Sr4Re4O11 in P1, No. 1 | ML-DFT (r2SCAN) | estimated bandgap energy: 0.56 eV
SrSnxGe1−xO3 (x = 0.75)/LaScxLu1−xO3 (x = 0.5) heterojunction on SrTiO3(001) | an ML model of a dielectric-dependent hybrid+SOC (remark: this method failed a lab check) | valence-band offset (SrSn0.75Ge0.25O3 minus LaSc0.5Lu0.5O3): -1.04 eV
amorphous ZrAlHfOx (Zr:Al:Hf = 64:33:3) | ML-r2SCAN with HSE06's shift (remark: a learned potential made the glass; this method failed a lab check) | estimated Tauc-plot optical bandgap: 5.27 eV
Gd2Zn(SO4)2(TeO3)2 in P-1, No. 2 | ML-hybrid DFT (HSE06) | estimated bandgap energy: 5.73 eV
P2O5 in Cc, No. 9 | ML-r2SCAN+U | shear modulus: 37.3 GPa
MnThS3 in Cmcm, No. 63 | ML-r2SCAN+rVV10 | conduction-band effective mass: 1.05 m_e
NbSi2/ZnSe(110) interface | ML-r2SCAN with HSE06 band edges (remark: this method failed a lab check) | barrier height ΦBn: 1.00 eV
β-Al0.75In0.5Ga0.75O3/β-AlGaO3 heterojunction on β-Al1.25Ga0.75O3(−201) | an ML model of a dielectric-dependent hybrid+SOC (remark: this method failed a lab check) | conduction-band offset (β-AlGaO3 minus β-Al0.75In0.5Ga0.75O3): 0.86 eV
Ta3Te in P4/nmm | ML-rev-vdW-DF2 | estimated bandgap energy: 0.00 eV
Ti3Pd5 on GaAs(110) | ML-DFT (r2SCAN) | interface energy per unit area: 0.41 J m-2
MnSb2N4H8S4 in C2/c, No. 15 | ML-r2SCAN+rVV10 | conduction-band effective mass: 0.87 m_e
CaAg4Al2 in P2/c, No. 13 | ML-DFT (r2SCAN) | heat of formation: -0.19 eV/atom